## monolayer WSSe (Se side down) on an IrTe2 electrode
ML-r2SCAN+rVV10 results
unrelaxed interfacial cleavage energy: 0.31 J/m2

## a-Mg0.24As0.3Se0.46
ML-r2SCAN+rVV10 results
remark: a learned potential made the glass
per-atom formation energy: -0.57 eV/atom

## AlP0.25Sb0.75/AlSb on InP(110)
ML-HSE06 + spin-orbit coupling results
remark: this method failed a lab check
valence band offset E_v(AlP0.25Sb0.75) − E_v(AlSb): -0.31 eV

## amorphous Ta49Ge28Se23
ML-r2SCAN+rVV10 results
remark: a learned potential made the glass
per-atom formation energy: -0.28 eV/atom